These calculated values have been blurred a little, so none is exact.

For P substituting for As at the In0.5Al0.5As/In0.5Ga0.5As(001) heterointerface (0.72×10¹⁴ per cm²), we find the approximate r2SCAN meta-GGA segregation energy from bulk In0.5Al0.5As to be about 0.08 eV.
The Schottky barrier to the conduction band that approximate r2SCAN+rVV10 with HSE06 band edges assigns to a hexagonal Ti2AlC(0001) contact to tetragonal CuGaSe2(110) (remark: this method failed a lab check: a barrier's change between two metals on one substrate) is 0.0 eV.
Within the approximate r2SCAN+rVV10 with HSE06 band edges approximation, the CBM of the film relative to the substrate for the TiO2(100) (P42/mnm)/cubic FeSi(100) interface takes the value -0.46 eV.
The approximate HSE06 hybrid DFT functional places the metastable (0/-) level's depth below the conduction band minimum for C on O's site next to Ga on Hf's site in HfZrO4 (Pc, an ordered alloy) at 1.74 eV.
For scandium replacing aluminum paired with silicon replacing aluminum (Sc_Al–Si_Al) in wurtzite AlN (P63mc), we find the approximate r2SCAN meta-GGA lowest energy found at a separation of 4.37 Å relative to the nearest-neighbor pair (charge state +1) to be about 0.0 eV.
Approximate HSE06 hybrid DFT | diffusion of the Se_Te-Vac_Te complex in zinc-blende ZnTe (F-43m, q = +2) | energy of the highest saddle point for an impurity jump | 1.32 eV
The table lists the approximate HSE06 hybrid DFT association energy (neutral defects, positive if bound) for magnesium replacing zinc paired with sodium replacing zinc (Mg_Zn–Na_Zn) in wurtzite ZnO (P63mc) (remark: a level of Mg_Zn–Na_Zn(0) may be missing; a level of Na_Zn may be missing) as 0.4 eV.
Applied to Zn0.5625Mg0.4375S0.6875Te0.3125/Hg0.5Mg0.5S on GaAs(110), approximate HSE06 with spin–orbit coupling gives the CBM of the second layer relative to the first layer as -1.0 eV.
Our approximate r2SCAN with hybrid band edges estimate of the VBM of the semiconductor relative to the insulator for the a-La0.8Ga0.2O1.5–GaN interface (remark: a learned potential made the glass) is 0.10 eV.
The short answer is that the approximate HSE06 with spin–orbit coupling CBM of the second layer relative to the first layer for In0.375Al0.375Ga0.25As0.8125P0.1875/InP on InP(001) is about -0.11 eV.
